Estimated by a model fitted to DFT

Formula  Functional  Remark  Work of interfacial separation [J/m²]
magnesium iodide (0001) (P-3m1)/thorium tetrachloride (101) (I41/amd)  surrogate r²SCAN+rVV10  -  0.17
LiRhO2 (10-14) (R-3m)/cadmium germanium arsenide (100) (I-42d)  surrogate r²SCAN+rVV10  -  1.26
Ti5Al2C3 (0001) (R-3m)/gadolinium vanadate (110) (I41/amd)  surrogate r²SCAN+rVV10  this method failed a lab check: work of separation  2.83
Nb3Pt (110) (Pm-3n)/hafnium (10-10) (P63/mmc)  surrogate r²SCAN+rVV10  -  4.46
LiTl (110) (Pm-3m)/Sb2TeSe2 (0001) (R3m)  surrogate r²SCAN+rVV10  this method failed a lab check: work of separation  0.57
Hf3Ge2 (110) (P4/mbm)/scandium(III) telluride (001) (Fddd)  surrogate r²SCAN+rVV10  this method failed a lab check: work of separation  1.46
BaMoO3 (100) (Pm-3m)/YCuS2 (100) (Pnma)  surrogate r²SCAN+rVV10  this method failed a lab check: work of separation  1.12
vanadium monoboride (111) (Cmcm)/V3Ge (111) (Pm-3n)  surrogate r²SCAN+rVV10  -  4.63
PdCoO2 (0001) (R-3m)/bismuth oxysulfide (110) (Pnnm)  surrogate r²SCAN+rVV10  this method failed a lab check: work of separation  2.21
copper gallium diselenide (101) (I-42d)/zinc tungstate (010) (P2/c)  surrogate r²SCAN+rVV10  -  0.42
strontium zirconate (110) (Pm-3m)/neodymium(III) sulfide (101) (Pnma)  surrogate r²SCAN+rVV10  -  0.9
Ni3Ge (111) (Pm-3m)/LiZn (111) (Fd-3m)  surrogate r²SCAN+rVV10  -  2.16